Estimates from a network trained on simulations (not first-principles results)

Compound	Theory	Remark	Contact angle (CA) [°]
CoAl(110)/MoN(10−11) interface	ML-r2SCAN+rVV10	this method failed a lab check	73
Rh(111)/LaAlO3(10−14) interface	ML-r2SCAN+rVV10	this method failed a lab check	117
Al3Sc(111)/O-terminated PdCoO2(0001) interface	ML-r2SCAN+rVV10	this method failed a lab check	0
La(111)/Pd2Si(10−11) interface	ML-r2SCAN+rVV10	this method failed a lab check	1
W(110)/C54-type TiSi2(001) interface	ML-r2SCAN+rVV10	this method failed a lab check	73
In(101)/Li3PO4(010) interface	ML-r2SCAN+rVV10	this method failed a lab check	108
NiAl(110)/rutile-type TiO2(101) interface	ML-r2SCAN+rVV10	this method failed a lab check	113
Os(0001) on Cu2O(111) (cuprite structure)	ML-r2SCAN+rVV10	this method failed a lab check	106
Co(0001)/C-terminated Ti3AlC(111) interface	ML-r2SCAN+rVV10	this method failed a lab check	40
Zn(0001)/IrO2(101) interface	ML-r2SCAN+rVV10	this method failed a lab check	0
CuAu(101) on YVO4(100) (zircon structure)	ML-r2SCAN+rVV10	this method failed a lab check	122
Ga(010)/Ni2Si(100) interface	ML-r2SCAN+rVV10	this method failed a lab check	18
Ir(111)/BaF2(111) interface	ML-r2SCAN+rVV10	this method failed a lab check	143
Ga(010)/Al-terminated Ti2AlC(0001) interface	ML-r2SCAN+rVV10	this method failed a lab check	58
Rh(001)/polar orthorhombic hafnia-type ZrO2(100) interface	ML-r2SCAN+rVV10	this method failed a lab check	115
Sn(100)/ScB2(10−11) interface	ML-r2SCAN+rVV10	this method failed a lab check	0
Rh(111)/Li3PO4(010) interface	ML-r2SCAN+rVV10	this method failed a lab check	135
TiAl(101) on NiGe(011) (MnP structure)	ML-r2SCAN+rVV10	this method failed a lab check	67
Bi(0001)/TiSi(110) interface	ML-r2SCAN+rVV10	this method failed a lab check	0
Mo(110)/Zr-terminated Zr2SnC(0001) interface	ML-r2SCAN+rVV10	this method failed a lab check	71
CuZn(110)/VB(101) interface	ML-r2SCAN+rVV10	this method failed a lab check	1
Cd(0001)/CoSi(001) interface	ML-r2SCAN+rVV10	this method failed a lab check	0
TiN(001)/BaSO4(100) interface	ML-r2SCAN+rVV10	this method failed a lab check	131
Cd(0001)/Ti-terminated Ti2SnC(0001) interface	ML-r2SCAN+rVV10	this method failed a lab check	0
Ru(0001) on Li2O(111) (antifluorite structure)	ML-r2SCAN+rVV10	this method failed a lab check	142
Be(0001)/Nb2O5(111) interface	ML-r2SCAN+rVV10	this method failed a lab check	118
Rh(001)/Ta2C(0001) interface	ML-r2SCAN+rVV10	this method failed a lab check	2
Mo(110)/TeO2(101) interface	ML-r2SCAN+rVV10	this method failed a lab check	107
Pt(111) on NbC(001) (rock salt structure)	ML-r2SCAN+rVV10	this method failed a lab check	55
Ni(111)/Mo2N(001) interface	ML-r2SCAN+rVV10	this method failed a lab check	59
CoAl(110)/Sr-terminated SrSnO3(010) interface	ML-r2SCAN+rVV10	this method failed a lab check	130
Mo(110)/ZnTiO3(10−14) interface	ML-r2SCAN+rVV10	this method failed a lab check	113